Estimates, from a fitted model

Columns: ML-estimated band-gap energy [eV]; ML-estimated incompressibility [gigapascals]; ML-estimated enthalpy of formation [eV atom⁻¹]
Ga2O2.9Se0.1: 4.5 184 -2.22
MnZn(SiN2)2: 3.8 196 -1.03
K4Ti6Nb2In4O25: 3.5 111 -2.74
barium cerium selenide (BaCe2Se4): 1.9 54 -2.28
barium thallium selenide (BaTl4Se3): 1.2 26.4 -0.82
Dy4Ti(SeS)4 [C2/m]: 0.35 65 -1.98
calcium bismuth lead oxide (CaBi2Pb2O8): 2.3 86 -1.48
PrBePO: 1.9 109 -2.20
mercury lithium tin selenide (HgLi2SnSe4): 1.5 34.9 -0.74
GaAs0.2P0.8O4: 6.4 42.4 -2.35
Sr6Co5O14.7Ni0.3: 1.0 123 -2.18
triclinic MnCdC2O6 [No. 1]: 4.3 104 -1.68
EuSe0.1Te0.9: 2.0 40.9 -1.97
scandium lutetium sodium sulfide (Sc0.98Lu0.02NaS2): 3.2 56 -2.00
Nd0.15Gd0.85O1.4H0.2: 4.8 133 -3.49
hexagonal RbGeP [No. 186]: 1.2 37.0 -0.40